Ta-Mn-Mo-Pd compound Ta4MnMo9Pd2 (Pm) | ML-DFT (r2SCAN) | ε2^inter(0.75 eV) 83